Machine-learning estimates for real and hypothetical materials (not first-principles results).

## Fe3Si (space group Pm-3m)
ML-r2SCAN, quasi-harmonic to first order results
mean linear thermal expansion at 300 K by r2SCAN: 11.2 10⁻⁶/K

## In3YN4 (space group P2/c), neutral vacant N site (VN), μ_N at the N-rich limit
ML-r2SCAN results
formation energy: 0.96 eV

## Sr2GaAlS5 (space group Cmc21)
ML-r2SCAN+rVV10 results
remark: without LO-TO splitting
highest zone-center phonon: 473 cm⁻¹

## Mg2VN3 (space group C2/c), interstitial Mg, in the growth that favours it most
ML-r2SCAN with HSE06 band edges results
remark: further charges may be stable
formation energy with Fermi level in mid gap: 2.45 eV

## amorphous B35N41Si12H12 at 2.419 g/cm³
ML-r2SCAN results
remark: a learned potential made the glass
static dielectric constant: 7.6

## largely disordered Au3Pb/amorphous Al2O3 gate stack
ML-r2SCAN results
remark: a learned potential made the glass; this method failed a lab check
effective work function: 4.48 eV

## Pt2Ir3P2 (space group P6_3/mmc)
ML-r2SCAN+rVV10 results
predicted band gap: 0.00 eV

## BaTiO3(11-20) (R3m) on top of BP(110) (F-43m)
ML-r2SCAN+rVV10 with HSE06 band edges results
valence offset (film less substrate): -2.96 eV

## a-CoFeNbB (atomic ratio Co:Fe:Nb:B = 34:23:13:30)
ML-r2SCAN results
remark: a learned potential made the glass; the modulus is about 15% above a fully relaxed glass's
Young's modulus: 203 GPa

## Ru5Si2 (space group C2/m), (001) surface plane
ML-r2SCAN results
work function: 4.70 eV

## ZnAg2SiSe2S2 (space group C2), vacant S site (VS)
ML-r2SCAN with HSE06 band edges results
remark: further charges may be stable
transition level above valence band (0/-1): 1.67 eV

## AgNbO3/BiScxIn1−xO3 (x = 0.25) heterojunction (substrate: SrHfO3(001))
an ML model of a dielectric-dependent hybrid+SOC results
remark: this method failed a lab check
electron barrier from the first layer into the second: 1.33 eV

## Mg4AlTi7O16 (space group P-1)
ML-r2SCAN+rVV10 results
predicted band gap: 0.19 eV

## F-43m InSb(110) on Fm-3m PbS(110)
ML-r2SCAN+rVV10 with HSE06 band edges results
valence offset (film less substrate): 0.52 eV

## Cmce P(010) on F-43m GaAs(111)B, fit 3
ML-r2SCAN+rVV10 with HSE06 band edges results
valence offset (film less substrate): -0.06 eV

## AuNa3O2 (space group P4_2/mnm), F at the O position (FO)
ML-r2SCAN with HSE06 band edges results
remark: further charges may be stable
transition level above valence band (+1/0): 1.58 eV

## Pb(111)/BaSO4(001) (baryte type)
ML-r2SCAN+rVV10 results
remark: this method failed a lab check
work of separation: 0.28 J/m²

## Ni2As2O7 (space group C2/m)
ML-r2SCAN+U and HSE06 results
static dielectric constant: 9.9

## monolayer BiOI on Cu3Au(111)
ML-r2SCAN+rVV10 with HSE06 band edges results
remark: this method failed a lab check
electron barrier: -0.45 eV

## Mg3Ag2Zn2Ga4 (space group P-3m1)
ML-r2SCAN results
plasma frequency: 6.25 eV

## LaAlO3(01-12) (R-3c)/Cu2WS4(001) (I-42m) interface
ML-r2SCAN+rVV10 results
remark: this method failed a lab check
work of separation: 0.49 J/m²

## CuIn3ScBaO5 (space group P3m1)
ML-r2SCAN+U results
shear modulus: 38.5 GPa

## KTaxNb1−xO3 (x = 0.5)/KTaxNb1−xO3 (x = 0.25) heterojunction (substrate: KTaO3(001))
an ML model of a dielectric-dependent hybrid+SOC results
remark: this method failed a lab check
electron barrier from the first layer into the second: -0.22 eV

## CaB3O5 (space group P-1)
ML-r2SCAN results
predicted band gap: 3.59 eV

## InYO3 (space group P63/mmc), (10-10) surface
ML-r2SCAN results
ionization energy: 5.62 eV

## Rh3Mo4Er2B6 (space group R-3m)
ML-r2SCAN results
remark: 4f levels left out
predicted band gap: 0.00 eV

## Li2RbP (space group Pmmn), B at the P position (BP), under the most favorable growth conditions for the defect
ML-r2SCAN with HSE06 band edges results
remark: further charges may be stable
formation energy with Fermi level in mid gap: 3.08 eV

## BiSb3Te6 (space group Pm), (011) surface plane
ML-r2SCAN+rVV10 results
ionization energy: 5.00 eV

## CsLaV2O7 (space group P63/mmc), (21-30) surface, from the bulk band edges
ML-HSE06 results
ionization energy: 8.07 eV

## PtCs8O6 (space group R-3)
ML-r2SCAN results
electronic permittivity: 4.05

## WRa3O6 (space group Fm-3m)
ML-HSE06 results
electronic permittivity: 4.04

## Zr5ReBC4 (space group P2), neutral B vacancy, B-rich
ML-r2SCAN results
formation energy: 1.61 eV